Estimates, from a fitted model

Columns: ML-estimated characteristic Debye temperature [kelvin]; ML-estimated formation enthalpy [eV per atom]
Ta<sub>6</sub>LuSn<sub>6</sub> is 310 -0.25
Nb<sub>4</sub>InS<sub>8</sub> (F-43m) is 300 -1.15
Fe<sub>23</sub>C<sub>6</sub> is 400 0.05
ZrGeRu is 400 -0.86
Zn<sub>2</sub>N<sub>6</sub> is 280 0.43
InPt is 230 -0.55
HfIrGe is 290 -0.92
BaIn<sub>2</sub>Pt<sub>2</sub> is 180 -0.71
Ba2FeTeO6 is 430 -2.32
YFe<sub>6</sub>Si<sub>6</sub> is 640 -0.47
ZrNi<sub>0.141</sub>C<sub>0.799</sub> (Fm-3m) is 550 -0.97
LaNbGe<sub>3</sub> is 320 -0.69
LaCoP<sub>3</sub> is 450 -0.99
BaCu<sub>2</sub>Te<sub>2</sub>O is 200 -1.04
CeGe3Mn is 270 -0.54
Hf10CrTe11Ge is 220 -0.83